Surrogate-model predictions

[ML-predicted r2SCAN] ZnS [F-43m], Be atom at an interstitial site carrying total charge +2, zinc-blende: migration barrier = 0.89 eV
[surrogate HSE06] silicon, Cr at an interstitial site paired with Ag occupying one Si site at nearest-neighbour distance (remark: shallow levels aren't counted): +1/0 charge-state transition energy above the VBM = 0.41 eV
[surrogate HSE06] wurtzite GaN, Ba on Ga's site next to I on N's site: binding energy for Ba_Ga(-1) + I_N(+2) → Ba_Ga–I_N(+1) = 1.45 eV
[ML-estimated HSE06] monoclinic ZrO2, Ag substituting for Zr paired with a N atom occupying an O site (remark: shallow levels aren't counted): location of ε(-2/-4) above the valence band edge = 2.81 eV
[estimated r2SCAN] cubic GaP [F-43m, No. 216], vanadium interstitial migration, zinc-blende, triply positive: migration barrier = 1.43 eV
[ML-HSE06] monoclinic HfO2 [P21/c], C on O's site next to Cu on Hf's site: binding energy (positive if they attract) (between neutral defects) = 7.08 eV
[surrogate HSE06] wurtzite AlN [P63mc], nearest-neighbor pair of Mn replacing an Al atom and substitutional Ge on the Al sublattice: reaction energy gain for Ge_Al(+1) + Mn_Al(+1) → Ge_Al–Mn_Al(+2) = -0.46 eV
[surrogate HSE06] diamond, first-neighbour pair formed by one Bi atom in place of a host C atom and Ga at a site normally held by C: binding energy with pair and constituents neutral = 3.39 eV
[ML-predicted HSE06] 4H-SiC, nearest-neighbor pair of a Pt atom occupying a Si site and an O atom occupying a C site: binding energy (positive if they attract) (Fermi level at mid-gap) = 2.57 eV
[ML-estimated HSE06] hexagonal La2O3, Cd_La-O_i pair: complex binding energy, Cd_La(0) + O_i(+2) → Cd_La–O_i(+2) = 0.6 eV
[ML-HSE06] germanium, complex of a single Sn atom replacing Ge and a single Sr atom replacing Ge at nearest-neighbour separation (remark: shallow levels aren't counted): +1/0 level below the conduction band minimum = 0.71 eV
[ML-HSE06] anatase TiO2, nearest-neighbor pair of a Si atom occupying a Ti site and As at an O site (remark: shallow levels aren't counted): location of ε(+3/+1) above the valence band edge = 2.53 eV
[ML-estimated HSE06] bulk hexagonal BN, single C atom replacing B directly beside Cr at an interstitial site: binding energy (positive if they attract) (C_B(0) + Cr_i(0) → C_B–Cr_i(0)) = 1.82 eV
[ML-predicted HSE06] cubic Y2O3 [Ia-3], Sr in place of one Y atom paired with a Ti atom occupying an Y site (remark: shallow levels aren't counted): E(0/-1) − E_VBM = 4.07 eV
[ML-estimated HSE06] HfZrO4 [Pc], Cu on Hf's site next to a vacancy of Zr, an ordered alloy (remark: shallow levels aren't counted): transition level above valence band (-3/-4) = 2.22 eV
[ML-HSE06] CuAu-I ordered InGaAs2 [P-4m2], nearest-neighbor pair of substitutional manganese on the indium sublattice and germanium on the gallium site, an ordered alloy: reaction energy gain for Ge_Ga(+1) + Mn_In(-1) → Ge_Ga–Mn_In(0) = 0.26 eV
[surrogate HSE06] fluorite CaF2, Ge on Ca's site next to Se on F's site: pair binding energy at total charge +5 = -0.71 eV
[ML-HSE06] SiO2, +2 state of interstitial C atoms, α-quartz: diffusion barrier = 1.95 eV
[surrogate HSE06] HfSiO4 [I41/amd], germanium on the hafnium site beside copper in place of one silicon atom (remark: shallow levels aren't counted): -1/-2 level relative to the VBM = 2.29 eV
[ML-HSE06] cubic BAs [F-43m], Na at an interstitial site directly beside the V_As defect: complex binding energy with E_F at mid-gap = 1.51 eV
[ML-estimated HSE06] wurtzite ZnO, interstitial N atom next to the Ca-on-Zn substitution (remark: shallow levels aren't counted): transition level above valence band (0/-1) = 1.79 eV
[estimated HSE06] bixbyite In2O3 [Ia-3], complex of As in place of one O atom and a N interstitial: binding energy of the pair in charge state +4 = 1.45 eV
[ML-HSE06] Cu2O [Pn-3m], Cl_O-Sn_Cu complex (remark: shallow levels aren't counted): transition level above valence band (+2/0) = 0.39 eV
[estimated r2SCAN] MgO [Fm-3m], Sn migration by the vacancy mechanism, rock-salt, on Mg's site, paired with a vacancy of Mg, charge -2: migration barrier = 2.42 eV
[surrogate HSE06] β-Ga2O3 [C2/m], complex of substitutional iodine on the oxygen sublattice and an extra, interstitial oxygen atom: binding energy (positive if they attract) (I_O(+2) + O_i(+1) → I_O–O_i(+3)) = 0.12 eV
[ML-predicted HSE06] zinc-blende InP, calcium substituting for indium paired with selenium in place of one phosphorus atom: binding energy (positive if they attract) (Ca_In(-1) + Se_P(+1) → Ca_In–Se_P(0)) = 0.55 eV
[ML-predicted HSE06] zinc-blende GaAs [F-43m], As on Ga's site next to Sb on Ga's site (remark: shallow levels aren't counted): transition level for +2/+1 relative to the VBM = 1.25 eV
[surrogate HSE06] rutile SnO2 [P42/mnm], nearest-neighbor pair of a Ca_Sn substitution and Ag substituting for Sn: binding energy for all-neutral constituents = 1.39 eV
[ML-r2SCAN] ZnSe [F-43m], Y_Zn–V_Zn complex in the -1 charge state, zinc-blende: migration enthalpy = 1.68 eV
[ML-r2SCAN] ZrSiO4, Cl_O–V_O complex in the +3 charge state, zircon-type: migration barrier = 2.81 eV
[ML-estimated r2SCAN] zinc-blende ZnTe, Cr on interstitial sites in the +1 charge state: migration barrier = 0.52 eV
[ML-predicted HSE06] α-alumina [#167], vanadium interstitial defect neighboring a Ta substitutional on Al (remark: shallow levels aren't counted): transition level above valence band (0/-1) = 6.83 eV